ML estimates for known or invented materials (not first-principles results).

We ran ML-r²SCAN+rVV10 on GaSn3Si8 (space group No. 148) and found that its real dielectric function ε_1(633 nm) is 14.6.
When Ru4Ti5Hf (space group No. 123) is calculated with ML-r²SCAN, the largest principal value of ω_p is 3.78 eV.
We ran ML-r²SCAN+U and HSE06 on MgFrF3 (space group No. 221) and found that its R (below E_g) is 0.0446.
We ran ML-r²SCAN+rVV10 with HSE06 band edges on rock-salt NbN (100)/WO3 (001) (remark: this method failed a lab check) and found that its p-type SBH is 2.39 eV.
We ran ML-r²SCAN on PtPd6F12 (space group No. 148) and found that its largest principal value of ω_p is 0.70 eV.
When the Au (111)–Sn-ended Ti2SnC (0001) interface is calculated with ML-r²SCAN+rVV10 (remark: this method failed a lab check), the wetting angle θ is 52 °.
When the In (101)–PbO (001) interface is calculated with ML-r²SCAN+rVV10 (remark: this method failed a lab check), the work of adhesion (lesser of the work of separation and twice the metal surface energy) is 0.385 J/m^2.
We ran ML-HSE06 on TiAg2SrS4 (space group No. 23) and found that its optical refractive index is 2.60.